ML estimates for real and hypothetical materials (not simulated directly):

Formula & Method & Remark & Ideal work of separation [J m-2] \\
\hline
cubic PaIr3(100) on orthorhombic PdS2(001) & ML-r2SCAN+rVV10 & this method failed a lab check & 2.7 \\
cubic Ta(110) on orthorhombic La2TiO5(001), lattice match 2 & ML-r2SCAN+rVV10 & this method failed a lab check & 1.9 \\